Surrogate-model predictions

According to estimated HSE06, the N_O-Zn_Si complex in α-quartz SiO2 has a binding energy (positive if they attract) (between neutral defects) of 2.73 eV. According to estimated r2SCAN, Co in interstitial configuration with charge +1 in rutile SnO2 has a long-range migration barrier of 0.48 eV. At the ML-estimated HSE06 level, the As_Ge-Na_i pair in germanium (remark: shallow levels aren't counted) shows a ε(+2/0) − E_V of 0.54 eV. At the estimated HSE06 level, a nearest-neighbor pair of a Zn atom occupying a Ga site and Cd at a Ga site in zinc-blende GaAs shows a binding energy evaluated at the valence band's top of -0.02 eV. At the ML-estimated r2SCAN level, Ni on interstitial sites, q = +1 in GaN (P63mc) (wurtzite) shows an energy barrier for diffusion (excluding formation) of 0.77 eV. According to estimated HSE06, a single La atom replacing Hf with Hf at an interstitial site as its nearest neighbour in monoclinic HfO2 (remark: shallow levels aren't counted) has a transition level above valence band (0/-1) of 5.03 eV. At the ML-estimated HSE06 level, a complex of phosphorus replacing an aluminum atom and a nitrogen atom at an interstitial site in θ-Al2O3 shows a binding energy (positive if they attract) (P_Al(+2) + N_i(0) → P_Al–N_i(+2)) of 0.29 eV. According to ML-estimated HSE06, As on Si's site next to B on Si's site in hafnon, HfSiO4 has a binding energy (positive if they attract) (between neutral defects) of 4.58 eV. At the estimated HSE06 level, a potassium atom occupying a tin site paired with silicon at a tin site in α-SnO (P4/nmm) (remark: shallow levels aren't counted) shows a transition level for 0/-1 relative to the VBM of 0.12 eV. According to ML-r2SCAN, Se_P bound to a nearest-neighbour P vacancy with charge +2 in GaP (F-43m) (zinc-blende) has a migration barrier of 2.78 eV. At the ML-estimated r2SCAN level, Ca_N + V_N complex in TiN (rock-salt) shows a migration energy of 3.87 eV. According to ML-predicted HSE06, diffusing Hf interstitials in the +2 charge state in SiC (P63mc) (4H) has a long-range migration barrier of 2.34 eV. According to ML-predicted HSE06, the P_Si-Zn_Zr complex in ZrSiO4 (I41/amd) (remark: shallow levels aren't counted) has a +1/0 ionization level above the VBM of 0.62 eV. At the ML-estimated HSE06 level, Na at a site normally held by In in the first coordination shell of Hf substituting for Zn in InGaZnO4 (P2/m) (an ordered alloy) (remark: shallow levels aren't counted) shows a ε(+1/0) referenced to the valence band edge of 0.37 eV. At the ML-HSE06 level, a Cd_Ga substitution paired with Mo at a Ga site in β-Ga2O3 shows a fixed-charge binding energy for Cd_Ga(-1) + Mo_Ga(+2) → Cd_Ga–Mo_Ga(+1) of 0.91 eV. At the ML-HSE06 level, one Sb atom in place of a host Si atom immediately neighbouring Mg substituting for Si in zinc-blende SiGe (F-43m) (an ordered alloy) shows a pair binding energy (Mg_Si(-1) + Sb_Si(+1) → Mg_Si–Sb_Si(0)) of 0.32 eV.